Machine-learning estimates, not calculations

formula  functional  remark  work of separation [J/m2]
LiTl(111) [Pm-3m] grown on Mo5Ge3(110) [I4/mcm]  surrogate r²SCAN+rVV10  -  1.97
Pnma NiSi(011) on Pmn21 Cu2CdSiS4(010)  surrogate r²SCAN+rVV10  this method failed a lab check: work of separation  1.07
Zn2PN3(100) [Cmc21] grown on Ba2PbO4(110) [I4/mmm]  surrogate r²SCAN+rVV10  -  1.19
LaB6(111) [Pm-3m] grown on BaZnOS(110) [Cmcm]  surrogate r²SCAN+rVV10  this method failed a lab check: work of separation  1.23
P4/mmm BaNb4O6(100) on Fd-3m Ge(100)  surrogate r²SCAN+rVV10  this method failed a lab check: work of separation  2.46
V3Sb(110) [Pm-3n] grown on Pt2B(0001) [P63/mmc]  surrogate r²SCAN+rVV10  -  5.14
Pb(001)/Nb-terminated NbB2(0001) stack  surrogate r²SCAN+rVV10  this method has passed no lab check, and failed one on pairs that react  2.63
WN(0001) [P-6m2] grown on SiC(110) [F-43m]  surrogate r²SCAN+rVV10  this method failed a lab check: work of separation  4.51
ZnTiO3(10-14) [R-3] grown on B6As(10-11) [R-3m]  surrogate r²SCAN+rVV10  -  2.19
Cu3NbS4(110) [P-43m] grown on RuAs2(010) [Pnnm]  surrogate r²SCAN+rVV10  -  1.03
I4/mmm CaO2(001) on Cmce P(010)  surrogate r²SCAN+rVV10  -  1.26
Pmn21 WTe2(001) on P63/mmc Ru(10-10)  surrogate r²SCAN+rVV10  -  1.66
LaRh2(100) [Fd-3m] grown on BaO2(001) [I4/mmm]  surrogate r²SCAN+rVV10  this method failed a lab check: work of separation  2.92
WC(10-10) [P-6m2] grown on LuPd(111) [Pm-3m]  surrogate r²SCAN+rVV10  -  3.33
Ni2B(101) [I4/mcm] grown on Ni3Se2(11-20) [R32]  surrogate r²SCAN+rVV10  -  3.62
VB(111) [Cmcm] grown on MoB2(10-11) [R-3m]  surrogate r²SCAN+rVV10  -  4.99
SrPd2(100) [Fd-3m] grown on NdZn(100) [Pm-3m]  surrogate r²SCAN+rVV10  -  2.61
YSi(001) [Cmcm] grown on RbAu(110) [Pm-3m]  surrogate r²SCAN+rVV10  this method failed a lab check: work of separation  1
VB(010) [Cmcm] grown on Ru2Si(010) [Pnma]  surrogate r²SCAN+rVV10  -  5.43
BaTiO3(100) [P4mm] grown on Li2Te(111) [Fm-3m]  surrogate r²SCAN+rVV10  -  1.01
Ag(001)/NbN(110) stack  surrogate r²SCAN+rVV10  this method has passed no lab check, and failed one on pairs that react  2.2
MnPd(101) [P4/mmm] grown on Zr5Al3C(10-11) [P63/mcm]  surrogate r²SCAN+rVV10  -  3.22
ScSe(100) [Fm-3m] grown on LaSe(100) [Fm-3m]  surrogate r²SCAN+rVV10  -  0.6
TiAl(110) [P4/mmm] grown on InP(100) [F-43m]  surrogate r²SCAN+rVV10  this method failed a lab check: work of separation  2.7
MoP(10-11) [P-6m2] grown on ZrRu(100) [Pm-3m]  surrogate r²SCAN+rVV10  -  4.14
CdF2(111) [Fm-3m] grown on Al5C3N(0001) [P63/mmc]  surrogate r²SCAN+rVV10  -  0.89
FeAl6(001) [Cmcm] grown on CeO2(111) [Fm-3m]  surrogate r²SCAN+rVV10  this method failed a lab check: work of separation  2.3
As2Te3(001) [C2/m] grown on SbI3(01-12) [R-3]  surrogate r²SCAN+rVV10  -  0.23
P63/mmc LaSeF(0001) on I4/mmm Ba4As2O(110)  surrogate r²SCAN+rVV10  -  1.23
I4/mcm Nb5Ge3(110) on Fm-3m ZrO2(110)  surrogate r²SCAN+rVV10  this method failed a lab check: work of separation  2.32
ThCu2P2(0001) [P-3m1] grown on NiBr2(0001) [R-3m]  surrogate r²SCAN+rVV10  -  0.37
LaOS(201) [Cmce] grown on LaP(100) [Fm-3m]  surrogate r²SCAN+rVV10  -  1.2